Predictions of a model fitted to DFT.

| compound | symmetry | case | method | remark | (-1/0) acceptor level above the valence band [eV] |
|---|---|---|---|---|---|
| orthorhombic GeSi2Te4SeS | I212121, #24 | Sb-on-Te substitution (SbTe) | ML-r2SCAN+rVV10 with HSE06 band edges | further charges may be stable | 0.89 |
| rhombohedral calcium magnesium dicarbonate | R-3, #148 | Pd-on-Ca substitution (PdCa) | ML-r2SCAN with HSE06 band edges | further charges may be stable | 4.94 |
| tetragonal OsSiO4 | I41/amd, #141 | In-on-Si substitution (InSi) | ML-r²SCAN | further charges may be stable | 0.40 |
| AcBi2H9Se6O3 | P63/m | Ac vacancy | ML-r2SCAN with HSE06 band edges | further charges may be stable | 0.42 |
| rhombohedral tungsten sulfide selenide | R3m, #160 | S antisite on the W site (SW) | ML-r2SCAN+rVV10 with HSE06 band edges | further charges may be stable | 0.75 |
| tetragonal Gd3AlVS7 | I4122, #98 | Ti-on-Al substitution (Ti_Al) | ML-r2SCAN+rVV10 with HSE06 band edges | further charges may be stable | 1.95 |
| monoclinic K4Pr2TeSe2S4 | P2, #3 | Se antisite on the K site (SeK) | ML-r2SCAN with HSE06 band edges | further charges may be stable; 4f levels left out | 0.63 |
| orthorhombic CaCo2O4 | Pnma, #62 | N-on-O substitution (NO) | ML-r2SCAN with HSE06 band edges | further charges may be stable | 2.11 |
| monoclinic Ba2Mg3F10 | C2/m, #12 | Sr-on-Ba substitution (SrBa) | ML-HSE | further charges may be stable | 8.47 |
| monoclinic Mg24Zn9Sn2GeTe36 | P21, #4 | B-on-Te substitution (BTe) | ML-r2SCAN+rVV10 with HSE06 band edges | further charges may be stable | 0.28 |
| hexagonal lithium niobite | P63/mmc, #194 | F-on-O substitution (FO) | ML-r2SCAN with HSE06 band edges | further charges may be stable | 1.57 |
| monoclinic Ca7CdZr12O32 | Cm, #8 | Cd antisite on the Zr site (CdZr) | ML-r2SCAN with HSE06 band edges | further charges may be stable | 1.19 |
| tetragonal AgZn2InTe4 | I-42m, #121 | Li-on-Zn substitution (LiZn) | ML-r2SCAN+rVV10 with HSE06 band edges | further charges may be stable | 0.03 |
| triclinic Y2W2O9 | P-1, #2 | H interstitial (H_i) | ML-HSE | further charges may be stable | 4.37 |
| triclinic Al9As8N | P1, #1 | Si-on-N substitution (SiN) | ML-DD-RSH-CAM | further charges may be stable | 1.07 |
| monoclinic Be2Ge2As3P | C2, #5 | Mn-on-Ge substitution (MnGe) | ML-HSE | further charges may be stable | 0.23 |
| monoclinic Ag2CdSnSe2S2 | C2, #5 | vacant Ag site (VAg) | ML-HSE | further charges may be stable | 0.06 |
| tetragonal CdZnGe2P4 | I-4, #82 | Pr-on-Cd substitution (PrCd) | ML-HSE | further charges may be stable; 4f levels left out | 1.75 |
| monoclinic MgNiO2 | Cm, #8 | Ti-on-Mg substitution (TiMg) | ML-DD-RSH-CAM | further charges may be stable | 5.39 |
| orthorhombic Mg2SnGeN4 | Pmn21, #31 | Sb-on-Sn substitution (SbSn) | ML-r2SCAN with HSE06 band edges | further charges may be stable | 2.85 |
| monoclinic LuSbO4 | C2/c, #15 | vacant O site (VO) | ML-HSE | further charges may be stable | 4.17 |
| orthorhombic calcium indium sulfide | Cccm, #66 | Li-on-Ca substitution (LiCa) | ML-r2SCAN with HSE06 band edges | further charges may be stable | 0.48 |
| Tb3CoSnS7 | P63 | As on S's site | ML-DD-RSH-CAM | further charges may be stable; 4f levels left out | 0.96 |
| rhombohedral copper(I) ferrite | R-3m, #166 | C-on-O substitution (CO) | ML-r2SCAN with HSE06 band edges | further charges may be stable | 1.00 |